Predictions of a model fitted to DFT for possibly hypothetical materials

Crystal; Theory; Remark; Work of separation [J/m2]
stack of two Ta2Te monolayers; ML-r2SCAN+rVV10; this method failed a lab check; 0.524
stack of two Mg2Al2S5 monolayers; ML-r2SCAN+rVV10; this method failed a lab check; 0.246
bilayer Nb2AgS4; ML-r2SCAN+rVV10; this method failed a lab check; 0.406
bilayer TaBiSe4; ML-r2SCAN+rVV10; this method failed a lab check; 0.298
bilayer MgB2Te6; ML-r2SCAN+rVV10; this method failed a lab check; 0.290
stack of two V3IrS8 monolayers; ML-r2SCAN+rVV10; this method failed a lab check; 0.368
stack of two YCBr monolayers; ML-r2SCAN+rVV10; this method failed a lab check; 0.226
stack of two CaBr2 monolayers; ML-r2SCAN+rVV10; this method failed a lab check; 0.173
stack of two Tl3Te4 monolayers; ML-r2SCAN+rVV10; this method failed a lab check; 0.397
GaI(OH)2 bilayer (space group No. 62); ML-r2SCAN+rVV10; this method failed a lab check; 0.454
bilayer V2PdSe6; ML-r2SCAN+rVV10; this method failed a lab check; 0.378
stack of two La2AsCo2 monolayers; ML-r2SCAN+rVV10; this method failed a lab check; 0.376